Estimated by a model fitted to DFT

Calculations on Sn on Al's site next to a vacancy of O in α-Al2O3 in R-3c with ML-predicted HSE06 (remark: shallow levels aren't counted) yield a transition level above valence band (-1/-2) of 7.33 eV.
Calculations on a complex of Mg replacing W and Mg replacing W in 2H-WS$_2$ in P6$_3$/mmc, No. 194 with ML-estimated HSE06 (remark: shallow levels aren't counted) yield a transition level above valence band (-2/-3) of 1.08 eV.